Co5Mn2Sr (Pn-3m); ML-r²SCAN; bulk modulus: 100 GPa
NbGa15Bi8P8 (C2); ML-r2SCAN+rVV10; bulk modulus: 62 GPa
Nb5V3O20 (Cm); ML-r2SCAN+rVV10; bulk modulus: 130 GPa
Ga6CuNi6Au3 (Cmmm); ML-r²SCAN; bulk modulus: 153 GPa
Ni2Pd3Al2 (Cmcm); ML-r²SCAN; bulk modulus: 178 GPa
PrCoO3 (Cmcm); ML-r²SCAN; bulk modulus: 181 GPa
Ti8ReGeB (P-1); ML-r²SCAN; bulk modulus: 142 GPa
Y6AgGa2 (Immm); ML-r²SCAN; bulk modulus: 56 GPa
SnSe (Pmn2_1); ML-r2SCAN+D4; bulk modulus: 25.3 GPa
Mg3NiTa2O9 (P321); ML-r²SCAN; bulk modulus: 175 GPa
In2SbTe5 (P1); ML-r2SCAN+rVV10; bulk modulus: 18.3 GPa
Ca9Nb4Zn12Mo3W2 (P21/m); ML-r²SCAN; bulk modulus: 61 GPa